Neural-network predictions for real and hypothetical materials (not simulated directly):

[ML-r²SCAN] BaSrScNbO6 (C2/m, no. 12): hole effective mass = 2.44 mₑ
[ML-r²SCAN] Rb2RaCdPF3 (Ccc2, no. 37): hole effective mass = 1.22 mₑ
[ML-r²SCAN+rVV10] Y3Bi2O7F (F222, no. 22): hole effective mass = 1.32 mₑ
[ML-r²SCAN+rVV10] Cs2KBi2Br9 (P-3m1): hole effective mass = 1.26 mₑ
[ML-r²SCAN] NaUO2(BO3) (Pbcm): hole effective mass = 2.95 mₑ
[ML-r²SCAN] Gd2O2(SO4) (C2/c, no. 15): hole effective mass = 3.5 mₑ
[ML-r²SCAN] Li3AlF6 (P-3c1, no. 165): hole effective mass = 11.4 mₑ
[an ML model of a calculation of effective masses (r²SCAN on HSE06's structure, without spin-orbit coupling)] SrB4O7 (Pmn21): average effective mass of holes = 4.9 mₑ